Machine-learning estimates, not calculations

surrogate r2SCAN meta-GGA predicts that Bi diffusing interstitially in zircon-type ZrSiO$_4$ (space group I4$_1$/amd) (q=+1) has a migration barrier of 0.3 eV.
surrogate HSE06 hybrid DFT predicts that the Cu interstitial paired with the Cu interstitial in Si (elemental silicon) has an association energy (isolated defects minus complex) for Fermi level in the middle of the gap of -0.19 eV.
surrogate HSE06 hybrid DFT predicts that a substitutional Ti impurity at the Ga site paired with a substitutional P impurity at the O site in monoclinic gallium sesquioxide has an association energy (isolated defects minus complex) for $\mathrm{P_{O}}^{•}$ + $\mathrm{Ti_{Ga}}^{•}$ → ($\mathrm{P_{O}}$-$\mathrm{Ti_{Ga}}$)$^{••}$ of -0.36 eV.
surrogate HSE06 hybrid DFT gives the Ni interstitial paired with a substitutional P impurity at the C site in 4H-carborundum an association energy (isolated defects minus complex) for $\mathrm{P_{C}}^{•}$ + $\mathrm{Ni_{i}}^{•}$ → ($\mathrm{P_{C}}$-$\mathrm{Ni_{i}}$)$^{••}$ of -0.39 eV.
estimated HSE06 hybrid DFT gives the Be interstitial paired with O at a substitutional site in C (carbon) (space group Fd-3m) an association energy (isolated defects minus complex) for $\mathrm{O_{C}}$′ + $\mathrm{Be_{i}}^{×}$ → ($\mathrm{O_{C}}$-$\mathrm{Be_{i}}$)′ of 4.25 eV.
ML-HSE06 hybrid DFT gives the Mn interstitial paired with a substitutional B impurity at the Ge site in zinc blende Si$_{0.5}$Ge$_{0.5}$ (space group F-43m) (ordered alloy phase) an association energy (isolated defects minus complex) for neutral defects of 1.35 eV.
surrogate HSE06 hybrid DFT gives a substitutional Sn impurity at the Ga site paired with a substitutional Cd impurity at the Ga site in GaAs (gallium monoarsenide) an association energy (isolated defects minus complex) for Fermi level at the conduction band minimum of 0.27 eV.
ML-estimated HSE06 hybrid DFT predicts that the Fe interstitial paired with a substitutional Ca impurity at the Hf site in baddeleyite-type hafnium(IV) oxide has an association energy (isolated defects minus complex) for $\mathrm{Ca_{Hf}}$′′ + $\mathrm{Fe_{i}}^{×}$ → ($\mathrm{Ca_{Hf}}$-$\mathrm{Fe_{i}}$)′′ of 0.34 eV.
estimated HSE06 hybrid DFT gives a substitutional Mg impurity at the Al site paired with a substitutional Ag impurity at the Al site in θ-aluminum(III) oxide (space group C2/m) an association energy (isolated defects minus complex) for neutral defects of 0.58 eV.
estimated HSE06 hybrid DFT predicts that a substitutional P impurity at the Si site paired with a substitutional C impurity at the O site in HfSiO$_4$ (hafnium(IV) silicate) (space group I4$_1$/amd) (remark: shallow levels aren't counted) has a (+1/+3) level's depth below the conduction band minimum of 4.81 eV.
ML-HSE06 hybrid DFT gives a substitutional Si impurity at the O site paired with a substitutional S impurity at the O site in cubic diindium trioxide an association energy (isolated defects minus complex) for $\mathrm{S_{O}}^{×}$ + $\mathrm{Si_{O}}^{•}$ → ($\mathrm{S_{O}}$-$\mathrm{Si_{O}}$)$^{•}$ of 1.2 eV.
estimated HSE06 hybrid DFT gives the K interstitial paired with a substitutional Li impurity at the Sn site in rutile tin(IV) oxide (space group P4$_2$/mnm) an association energy (isolated defects minus complex) for Fermi level at the conduction band minimum of 2.17 eV.
ML-estimated HSE06 hybrid DFT predicts that a substitutional Mg impurity at the In site paired with a substitutional Fe impurity at the Zn site in InGaZnO$_4$ (indium gallium zinc oxide) (space group P2/m) (ordered alloy phase) (remark: shallow levels aren't counted) has a (0/+1) level's depth below the conduction band minimum of 2.58 eV.
estimated r2SCAN meta-GGA predicts that Sn diffusing interstitially in orthorhombic disilicon dinitride oxide (space group Cmc2$_1$) (q=+2) has a migration barrier of 0.9 eV.
estimated HSE06 hybrid DFT gives the Na interstitial paired with a substitutional Ta impurity at the Ce site in ceria (ceric oxide) an association energy (isolated defects minus complex) for $\mathrm{Ta_{Ce}}^{×}$ + $\mathrm{Na_{i}}^{•}$ → ($\mathrm{Ta_{Ce}}$-$\mathrm{Na_{i}}$)$^{•}$ of 0.4 eV.
ML-predicted HSE06 hybrid DFT gives a substitutional Sc impurity at the Y site paired with a substitutional N impurity at the O site in bixbyite yttrium sesquioxide (remark: shallow levels aren't counted) a (-1/0) level's depth below the conduction band minimum of 3.14 eV.
ML-HSE06 hybrid DFT gives the Fe interstitial paired with a N-site vacancy in beta-trisilicon tetranitride (remark: shallow levels aren't counted) a (-3/-2) level relative to the valence band maximum of 5.56 eV.
ML-HSE06 hybrid DFT predicts that a substitutional Se impurity at the O site paired with a substitutional Ca impurity at the Zr site in monoclinic zirconium(IV) oxide has an association energy (isolated defects minus complex) for Fermi level at the conduction band minimum of 0.29 eV.
ML-predicted HSE06 hybrid DFT predicts that the C interstitial paired with a substitutional Ge impurity at the Zn site in ZnO (zinc monoxide) (remark: shallow levels aren't counted) has a (0/+1) level's depth below the conduction band minimum of 0.34 eV.
surrogate HSE06 hybrid DFT gives a substitutional W impurity at the Hf site paired with a substitutional Ca impurity at the Hf site in ordered Hf$_{0.5}$Zr$_{0.5}$O$_2$ (space group Pc) (ordered alloy phase) an association energy (isolated defects minus complex) for $\mathrm{Ca_{Hf}}$′′ + $\mathrm{W_{Hf}}^{••}$ → ($\mathrm{Ca_{Hf}}$-$\mathrm{W_{Hf}}$)$^{×}$ of 0.86 eV.
estimated HSE06 hybrid DFT predicts that O on N's site next to interstitial Co in h-BN (space group P63/mmc) (remark: shallow levels aren't counted) has a (+1/+2) level relative to the valence band maximum of 2.17 eV.
surrogate HSE06 hybrid DFT gives a substitutional Ti impurity at the Ca site paired with a substitutional Sb impurity at the Ca site in fluorite calcium difluoride (remark: shallow levels aren't counted) a (-3/-2) level relative to the valence band maximum of 8.67 eV.
ML-HSE06 hybrid DFT gives the Mn interstitial paired with a substitutional K impurity at the Sc site in cubic scandium sesquioxide (remark: shallow levels aren't counted) a (-1/0) level relative to the valence band maximum of 3.43 eV.
estimated HSE06 hybrid DFT predicts that S diffusing interstitially in hexagonal lanthanum sesquioxide (space group P-3m1) (q=0) has a migration barrier of 0.96 eV.